This document contains no calculations or measurements, only machine-learned estimates of what each named method would give. Some random noise has been added.

The short answer is that the estimated r2SCAN dopant segregation energy (positive if the dopant prefers the semiconductor interior to every interface site) for Ti3Au on Ge(110) with Bi substituting for Ge at the interface (remark: an idealized interface) is about -1.07 eV.
Here the pair binding strength (energy by which the neutral pair lies below its separate neutral constituents) for the 1NN complex of S at an interstitial site with one Sc atom in place of a host Al atom in α-Al2O3 is given by estimated HSE06 as 1.13 eV.
Note that the estimated HSE06 incremental interstitial binding energy for the complex formed when an extra Fe atom between lattice sites joins a vacancy whose nearest neighbours include two Sn in Ge (Fd-3m) (remark: all defects neutral) is 3.1 eV.
What does estimated r2SCAN+rVV10 give for the work of adhesion (energy per area to part the interface into relaxed surfaces, leaving the impurity where the energy is lower) of the interface between Mg(0001) and FeB-type TiB(101) containing 5.2 Cr atoms per square nanometre (remark: this method has passed no lab check, and failed one on pairs that react)? 2.3 J/m².
Evaluating the relaxed separation work for the Pb(111)/B-ended TaB2(0001) (aluminium diboride structure) boundary decorated with 8.1 atoms/nm² of H (remark: this method has passed no lab check, and failed one on pairs that react) with estimated r2SCAN+rVV10 gives 0.8 J/m².
The short answer is that the estimated r2SCAN relaxed separation energy per unit area for the Al(001)/rock salt-type MgO(001) junction incorporating 1.1e15 H atoms per square centimetre (remark: not checked against measurements) is 0.2 J/m².
The estimated HSE06 functional places the complex binding energy (sum of the two neutral formation energies minus that of the neutral pair) for SiGe, ordered as zinc blende (the real alloy is random) containing the B interstitial and one S atom in place of a host Si atom as nearest neighbours at about 2.78 eV.
Evaluating the pairing energy (isolated neutral defects minus neutral pair, positive if bound) for the Se-on-Si substitution with an interstitial vanadium atom as its nearest neighbour in silicon with estimated HSE06 gives about 0.9 eV.
For one F atom in place of a host Se atom and the Fe_i defect on neighbouring sites in bulk 2H-WSe2 (remark: all defects neutral), the binding energy expected from estimated HSE06 is 1.0 eV.
